Learned estimates of DFT results for known or invented materials.

[ML-r²SCAN+rVV10] PrK2RbSb2O6 (space group P-3): density = 4.5 g/cm³
[ML-DFT (r2SCAN)] Zn16Sc4Y9La3 (space group R-3m): permittivity at 633 nm (ε1) = 0
[ML-DFT (r2SCAN)] Ac3CaNaO6 (space group R-3c): net magnetic moment = 0.00 μB per atom
[ML-r²SCAN+rVV10] Y8AsP3Se4 (space group R-3m): bulk over shear modulus = 1.5
[ML-DFT (r2SCAN)] TiTaVCo (space group F-43m): interband ε2 (5 eV) = 12
[ML-DFT (r2SCAN)] AuBiAg2Co2 (space group Imm2): spin polarisation of current = 56 %
[ML-DFT (r2SCAN)] PtPd6Fe (space group P4/mmm): spin polarisation at Fermi level = -54 %
[ML-hybrid DFT (HSE06)] La2BaS4 (space group I-42d): predicted band gap with spin-orbit coupling = 3.0 eV